Rough figures, taken from calculations and perturbed at random

Crystal; Case; Theory; Remark; +2/+1 level relative to the VBM [eV]
monoclinic HfO2; Mg substituting for Hf next to one Sn atom in place of a host Hf atom; approximate HSE06; "the host may rearrange around Mg_Hf–Sn_Hf(+2); the host may rearrange around Mg_Hf–Sn_Hf(+1); a lower state of Mg_Hf–Sn_Hf(+1) may be missing"; -0.13